Throughout this document, values are a machine-learned model's estimates of what the named functional would produce, not calculations or measurements. Some random noise has been added.

Evaluating the binding energy for neutral pair from neutral constituents (positive if bound) for the complex formed by substitutional zinc and a boron interstitial defect in silicon (Si) with ML-predicted hybrid DFT (HSE06) gives 2.7 eV.
Next is the complex formed when F at an interstitial site joins a cluster of two Si substituted next to a vacancy in diamond-cubic Ge (Fd-3m) (remark: all defects neutral), where ML-predicted hybrid DFT (HSE06) puts the interstitial-to-cluster binding energy at about 2.54 eV.
Going by ML-predicted hybrid DFT (HSE06), the E_bind (neutral pair from neutral constituents, isolated defects minus complex) for a substitutional La atom next to a substitutional Si atom in Ge should be 0.1 eV.
The short answer is that the ML-predicted hybrid DFT (HSE06) stepwise interstitial binding energy for the defect in elemental silicon-I made by adding one vanadium atom in an interstitial position to a vacancy decorated with three Ga on adjacent substitutional sites (remark: all defects neutral) is about 2.0 eV.
